ML estimates for materials that may not exist (not calculations):

At the ML-HSE06 with spin–orbit coupling level, a Si1−xGex (x = 0.46875)/Ge1−xSnx (x = 0.03125) heterostructure, strained to Ge (110) (remark: this method failed a lab check) shows a valence-band offset (Si0.53125Ge0.46875 minus Ge0.96875Sn0.03125) of -0.40 eV.
At the ML-r2SCAN+rVV10 level, an Im-3m Na(110)/I-4 InPS4(100) junction (remark: this method failed a lab check) shows a work of separation W_sep of 1.26 J/m2.
According to ML-r2SCAN+rVV10, a P63/mmc Mg(0001)/Immm CsO(011) junction (remark: this method failed a lab check) has a work of separation W_sep of 0.23 J/m2.
At the ML-r2SCAN+rVV10 level, amorphous As26Sb3Se58S13 (remark: a learned potential made the glass) shows a Young's modulus (Y) of 14.1 GPa.
At the ML-r2SCAN+U level, Fe2Ni2Mo2C3O15 (R3) shows an E_form of -1.61 eV atom⁻¹.
According to an ML model of the study of adsorption in HSE06+D4 (starting from r2SCAN's structures), hexagonal Ir3HfB4(10-10) (No. 176) has a sulfur adsorption energy E_ads at the HSE06-D4 level of -2.73 eV.
According to ML-r2SCAN+D3, Sb-Ge-As-Si glass (29 at.% Ge, 11 at.% As and 5 at.% Si, balance Sb) (remark: a learned potential made the glass) has a formation energy E_f of 0.01 eV atom⁻¹.
At the ML-r2SCAN+rVV10 level, trigonal Pt3MoP5 (No. 147) shows an estimated band-gap energy of 0.00 eV.